Predictions of a model fitted to DFT for known or invented materials (not first-principles results):

Q: What does ML-DFT-r2SCAN give for Zr2Sc4Ta8Ag (P1, #1)?
A: The ħω_p is 2.55 eV.

Q: What does ML-DFT-r2SCAN give for Mg2Ga2TeS4 (P-3m1, #164)?
A: The ħω_p is 1.22 eV.

Q: What does ML-DFT-r2SCAN give for Al2Cr3Ga3Ni24 (Pmmm, #47)?
A: The ħω_p is 2.30 eV.

Q: What does ML-DFT-r2SCAN give for Hf6Th2ZrN5 (I4/mmm, #139)?
A: The unscreened plasma frequency ωp from the r²SCAN functional is 3.79 eV.

Task: estimate the ML-DFT-r2SCAN result for Ti10Ag6Pt15Au9 (C2/m, #12).
Answer: ħω_p 2.61 eV

Task: estimate the ML-DFT-r2SCAN result for ZnNi5Si2 (Immm, #71).
Answer: ħω_p 4.31 eV

Q: What does ML-DFT-r2SCAN give for Li5Ir3 (Fmmm, #69)?
A: The ħω_p is 5.16 eV.

Q: What does ML-DFT-r2SCAN give for Y8In9Ag4Pd3 (Pmm2, #25)?
A: The ħω_p is 3.09 eV.

Q: What does ML-r2SCAN+rVV10 give for Sr2RhIrGe2 (Ibam, #72)?
A: The ħω_p is 2.77 eV.

Task: estimate the ML-DFT-r2SCAN result for ZrNi4P2 (P42/mnm, #136).
Answer: ħω_p 3.07 eV

Task: estimate the ML-DFT-r2SCAN result for Cd3MnCu2 (P4/mmm).
Answer: ħω_p 6.24 eV

Task: estimate the ML-DFT-r2SCAN result for Sc5Si2Bi2 (Cmce, #64).
Answer: ħω_p 1.68 eV

Q: What does ML-DFT-r2SCAN give for CaAuSi (C2/m, #12)?
A: The ħω_p is 4.26 eV.

Task: estimate the ML-DFT-r2SCAN result for Sc5CO5 (C2/m).
Answer: ħω_p 3.31 eV

Q: What does ML-DFT-r2SCAN give for Hf3AlSi4 (Pmmm, #47)?
A: The ħω_p is 4.26 eV.

Q: What does ML-DFT-r2SCAN give for CaSn4Pd12Pt (I4mm)?
A: The ħω_p is 3.37 eV.

Q: What does ML-DFT-r2SCAN give for Ca7BeAl16Ga6Rh3 (P4/mmm, #123)?
A: The ħω_p is 3.51 eV.

Task: estimate the ML-DFT-r2SCAN result for HfSc15Al49Zn8In (P-4m2, #115).
Answer: ħω_p 3.57 eV

Q: What does ML-DFT-r2SCAN give for NaVSe2 (R-3m, #166)?
A: The ħω_p is 0.70 eV.

Task: estimate the ML-DFT-r2SCAN result for Y7Al17Ga3 (Cmcm, #63).
Answer: ħω_p 2.87 eV

Task: estimate the ML-DFT-r2SCAN result for LaMg4Cu (Pmma, #51).
Answer: ħω_p 3.24 eV

Task: estimate the ML-DFT-r2SCAN result for Mg5HfBi6 (Cmmm, #65).
Answer: ħω_p 5.41 eV

Task: estimate the ML-r2SCAN+rVV10 result for Ca2Pd2Si (C2/c, #15).
Answer: ħω_p 3.12 eV

Task: estimate the ML-DFT-r2SCAN result for ZnCu3Ni3Ge (P-6m2, #187).
Answer: ħω_p 5.29 eV

Task: estimate the ML-DFT-r2SCAN result for Sc4TiPt5 (P4/mmm, #123).
Answer: ħω_p 5.66 eV

Q: What does ML-DFT-r2SCAN give for Ba2GeBIr16Pd2W6 (P3m1, #156)?
A: The ħω_p is 2.81 eV.

Q: What does ML-DFT-r2SCAN give for V4CrNi (P4/mmm, #123)?
A: The ħω_p is 3.75 eV.

Q: What does ML-r2SCAN+rVV10 give for MgBiSb (P4/nmm)?
A: The ħω_p is 5.34 eV.

Q: What does ML-DFT-r2SCAN give for La2Al2Pb3 (C2/m)?
A: The ħω_p is 2.99 eV.

Q: What does ML-DFT-r2SCAN give for Nb2V3Ge (P63/mmc, #194)?
A: The ħω_p is 3.31 eV.

Task: estimate the ML-DFT-r2SCAN result for CaEu2Si2 (P4/mbm, #127).
Answer: ħω_p 1.63 eV

Task: estimate the ML-DFT-r2SCAN result for MnAu6Zn (Fm-3m, #225).
Answer: ħω_p 6.04 eV